Estimated by a model fitted to DFT

| formula | theory | remark | result |
|---|---|---|---|
| P42/mnm MoO2(101) on I4/mmm Gd2BiO2(101) | estimated r²SCAN+rVV10 | - | separation work 1.95 J/m2 |
| Nb3Ge(110) on a ZnAl2S4(110) substrate | estimated r²SCAN+rVV10 | this method failed a lab check: work of separation | separation work 2.33 J/m2 |
| P(010) on a cubic PbTiO3(110) substrate | estimated r²SCAN+rVV10 | - | separation work 0.35 J/m2 |
| MnGa(001) on a HoTl(100) substrate | estimated r²SCAN+rVV10 | - | separation work 2.87 J/m2 |
| Pm-3m YMg(110) on P63/mmc Pt2B(10-10) | estimated r²SCAN+rVV10 | - | separation work 3.83 J/m2 |
| VB2(10-12) on a Li(110) substrate | estimated r²SCAN+rVV10 | - | separation work 2.69 J/m2 |
| ThGe(100) on a MgGeAs2(110) substrate | estimated r²SCAN+rVV10 | this method failed a lab check: work of separation | separation work 1.2 J/m2 |
| tetragonal GeO2(101) on a K2Pt(111) substrate | estimated r²SCAN+rVV10 | - | separation work 0.67 J/m2 |
| NiTe2(0001) on a KErS2(0001) substrate | estimated r²SCAN+rVV10 | this method failed a lab check: work of separation | separation work 0.33 J/m2 |
| Rb2O(110) on a SrZrN2(10-14) substrate | estimated r²SCAN+rVV10 | - | separation work 0.67 J/m2 |
| NaI(100) on a Cs2HgO2(001) substrate | estimated r²SCAN+rVV10 | - | separation work 0.21 J/m2 |
| Mo3Al2C(100) on a TaC(100) substrate | estimated r²SCAN+rVV10 | - | separation work 3.51 J/m2 |
| Rb2HgO2(101) on a t-HfO2(101) substrate | estimated r²SCAN+rVV10 | - | separation work 0.3 J/m2 |
| P213 RuSi(110) on Fm-3m RbH(110) | estimated r²SCAN+rVV10 | - | separation work 1.06 J/m2 |
| TiSe2(0001) on a CuAu3(111) substrate | estimated r²SCAN+rVV10 | - | separation work 0.87 J/m2 |
| PdGe(011) on a Ca2AsI(0001) substrate | estimated r²SCAN+rVV10 | this method failed a lab check: work of separation | separation work 0.32 J/m2 |
| monoclinic MoO2(010) on a Rb2O(110) substrate | estimated r²SCAN+rVV10 | this method failed a lab check: work of separation | separation work 1.07 J/m2 |
| Fm-3m CaF2(111) on Fm-3m Li2Te(111) | estimated r²SCAN+rVV10 | - | separation work 0.44 J/m2 |
| Cmcm TiSi2(021) on R-3m Ca2AsI(0001) | estimated r²SCAN+rVV10 | this method failed a lab check: work of separation | separation work 0.26 J/m2 |
| WSi2(001) on a ZnF2(100) substrate | estimated r²SCAN+rVV10 | this method failed a lab check: work of separation | separation work 1.73 J/m2 |
| interface between Li(110) and NaF(001) | estimated r²SCAN+rVV10 | this method failed a lab check: a work of adhesion's change between two substrates | ideal work of separation (W_sep) 0.5 J/m2 |
| LaPd3(100) on a Cu3Al(021) substrate | estimated r²SCAN+rVV10 | - | separation work 3.24 J/m2 |
| TiSb2(112) on a ThO2(110) substrate | estimated r²SCAN+rVV10 | this method failed a lab check: work of separation | separation work 1.09 J/m2 |
| Cu(100) on a Ca2Sn(001) substrate | estimated r²SCAN+rVV10 | this method failed a lab check: work of separation | separation work 1.9 J/m2 |